# ML estimates for materials that may not exist

At the ML-r2SCAN level, amorphous (La₂O₃)₀.₂₂₈(SiO₂)₀.₄₂₅(Al₂O₃)₀.₂₁₃(Sc₂O₃)₀.₁₃₄ (remark: a learned potential made the glass) shows an energy of formation of -3.38 eV per atom.